tetragonal Mn3 Pd1 Ru2 (P4/mmm) was studied in ML-r²SCAN, where its formation energy from the elements equals -0.23 eV per atom. tetragonal Ca1 Co8 Si4 Y1 (I4/mcm) was studied in ML-r²SCAN, where its formation energy from the elements equals -0.40 eV per atom. monoclinic As2 P1 Sb1 Zn2 (P2₁) was studied in ML-r²SCAN, where its formation energy from the elements equals -0.23 eV per atom. Within ML-r2SCAN+rVV10, orthorhombic Ca1 Ni6 O8 Sr1 (Ama2) is found to have a formation energy from the elements of -1.63 eV per atom. Fr4N2Se9 (C2/c) was studied in ML-r2SCAN+rVV10, where its formation energy from the elements equals -0.56 eV per atom. Within ML-r2SCAN+U, La8CuNi3O16 (C2/m) is found to have a formation energy from the elements of -3.02 eV per atom. Within ML-r²SCAN, trigonal C5 Hg6 Zr6 (P3̄m1) is found to have a formation energy from the elements of -0.66 eV per atom. tetragonal Ge1 Hf1 O8 Zr2 (I4̄2m) was studied in ML-r²SCAN, where its formation energy from the elements equals -3.27 eV per atom.